| Formula | Symmetry | Case | Theory | Result |
|---|---|---|---|---|
| MgSnF4 | C2 | - | ML-r²SCAN+U+rVV10 shifted to the HSE06 gap | n(589 nm) 1.73 |
| hexagonal Y2WO6 | P6_3/m, #176 | neutral Va_O, O-rich | ML-DFT-r2SCAN | total moment difference (final − initial) 0.00 μB |
| tetragonal Pd4InZn2Bi | I4/mmm, #139 | - | ML-DFT-r2SCAN | 12 component of the elastic stiffness tensor in Voigt notation 99 GPa |
| tetragonal YCuAs2 | P4/nmm, #129 | - | ML-DFT-r2SCAN | opaque-surface solar absorptance α_sol 45.5 % |